Task: estimate the ML-r2SCAN result for SrCaU2TlCuO4 (P1).
Answer: ω_p 1.53 eV

Q: What does ML-r2SCAN give for Nb2Ta3V (Imma)?
A: The ω_p is 4.40 eV.

Q: What does ML-r2SCAN give for Ga5GePd3 (C2/c)?
A: The ω_p is 6.24 eV.

Q: What does ML-r2SCAN give for CaGa4Pt2Rh (R-3m)?
A: The ω_p is 4.77 eV.

Q: What does ML-r2SCAN give for InNb5P2 (I4/mcm)?
A: The ω_p is 3.27 eV.

Q: What does ML-r2SCAN give for Ge2Mn3Co (Cmcm)?
A: The ω_p is 3.03 eV.

Q: What does ML-r2SCAN give for Au5Sc4Zn (I-4)?
A: The ω_p is 3.48 eV.

Q: What does ML-r2SCAN give for Al3Hf2Ta2 (P6/mmm)?
A: The ω_p is 3.35 eV.

Task: estimate the ML-r2SCAN result for PRhZr4 (P4/mcc).
Answer: ω_p 2.72 eV

Q: What does ML-r2SCAN give for Co4Ni8Zn (C2/m)?
A: The ω_p is 5.52 eV.

Q: What does ML-r2SCAN give for Fe6Ga4Ge3Mn2Ni (R-3m)?
A: The ω_p is 3.47 eV.

Q: What does ML-r2SCAN give for AgAl2La8 (Immm)?
A: The ω_p is 2.44 eV.

Task: estimate the ML-r2SCAN result for La12MgN5 (C2/c).
Answer: ω_p 1.70 eV

Task: estimate the ML-r2SCAN result for Hf4SiC2As (P-6m2).
Answer: ω_p 4.01 eV

Q: What does ML-r2SCAN give for Zr5CuAl2 (Pbam)?
A: The ω_p is 2.54 eV.

Q: What does ML-r2SCAN give for Bi8Ni9Rh3Ti6 (Ibam)?
A: The ω_p is 1.82 eV.